Estimated by a model fitted to DFT

ML-estimated r2SCAN run on 4H-CSi, vacancy-assisted diffusion of substitutional Bi on C sites, q = -1 finished: migration barrier = 4.89 eV